| Crystal | Space group | System | Method | Defect formation energy E_form of a closely spaced antisite pair [eV] |
|---|---|---|---|---|
| Sc6MoO12 | R-3 | Sc–Mo antisite pair, charge: 0 | ML-r²SCAN | 1.11 |
| LiGa3IrO6 | C2/c | Li–Ga antisite pair, charge: 0 | ML-r²SCAN | 0.96 |
| Sc4Co6NiC | Immm | Ni–Sc antisite pair, charge: 0 | ML-r²SCAN | 1.68 |
| ScAl3N4 | P-43m | Al–Sc antisite pair, charge: 0 | ML-r²SCAN | -0.62 |
| CaYZnCu2 | P-4m2 | Zn–Cu antisite pair, charge: 0 | ML-r²SCAN | 0.02 |
| Na5Nb5Cd2O16 | Pmn21 | Cd–Na antisite pair, charge: 0 | ML-r²SCAN | 0.12 |
| La2Mn2O3Se2 | I4/mmm | La–Mn antisite pair, charge: 0 | ML-r²SCAN | 3.03 |
| Sr2WO4S | P4/mbm | Sr–W antisite pair, charge: 0 | ML-r²SCAN | 6.76 |
| PrCuO3 | R-3c | Cu–Pr antisite pair, charge: 0 | ML-r²SCAN | 5.49 |
| NaSb(PO4)2 | R-3 | Na–Sb antisite pair, charge: 0 | ML-r²SCAN | 5.24 |
| Rb16CdHg3F24 | R-3c | Cd–Rb antisite pair, charge: 0 | ML-r²SCAN+rVV10 | 0.84 |
| W2C3 | Cmmm | W–C antisite pair, charge: 0 | ML-r²SCAN | 8.05 |
| La3Rh2 | R-3 | Rh–La antisite pair, charge: 0 | ML-r²SCAN | 3.11 |
| Y2Co5B4 | Fmmm | B–Co antisite pair, charge: 0 | ML-r²SCAN | 2.43 |
| FeY5 | I4/mcm | Fe–Y antisite pair, charge: 0 | ML-r²SCAN | 2.64 |
| VCrCoIr | Pmmm | V–Ir antisite pair, charge: 0 | ML-r²SCAN | 0.63 |
| NiPtZnAl | F-43m | Pt–Zn antisite pair, charge: 0 | ML-r²SCAN | 0.56 |
| Sr3BeO4 | Pnma | Sr–Be antisite pair, charge: 0 | ML-r²SCAN | 3.94 |
| MgNiPdAl | F-43m | Al–Pd antisite pair, charge: 0 | ML-r²SCAN | 1.08 |
| NiAg6Pt3Rh2 | P4mm | Pt–Ag antisite pair, charge: 0 | ML-r²SCAN | -0.06 |
| Mg2Zn4Cu3Mo3O18 | P2221 | Cu and Mg on each other's sites, charge: 0 | ML-r²SCAN | 0.29 |
| RhPt2 | P-3m1 | Rh–Pt antisite pair, charge: 0 | ML-r²SCAN | 0.10 |
| LiMn2Sn2Ge2 | Fm-3m | Li–Ge antisite pair, charge: 0 | ML-r²SCAN | 0.66 |
| BaZnGe | P63/mmc | Ge–Zn antisite pair, charge: 0 | ML-r²SCAN | 0.80 |
| Sc3AlC2 | P63/mmc | Sc and C on each other's sites, charge: 0 | ML-r²SCAN | 5.94 |
| La3MgSb5 | Im-3m | Sb and Mg on each other's sites, charge: 0 | ML-r²SCAN+rVV10 | 1.48 |
| Bi4GeS7 | P-3m1 | Bi–Ge antisite pair, charge: 0 | ML-r²SCAN+rVV10 | -0.03 |
| Li4Ge3 | C2/m | Ge–Li antisite pair, charge: 0 | ML-r²SCAN | 1.46 |
| ScAl3O6 | Pbca | Al–Sc antisite pair, charge: 0 | ML-r²SCAN | 1.24 |
| Er5Bi3 | Pnma | Er–Bi antisite pair, charge: 0 | ML-r²SCAN+rVV10 | 2.96 |
| Ca2ZrO4 | I4/mmm | Ca–Zr antisite pair, charge: 0 | ML-r²SCAN | 1.45 |
| Ca2Ni3Ge5 | Ibam | Ge–Ni antisite pair, charge: 0 | ML-r²SCAN | 1.11 |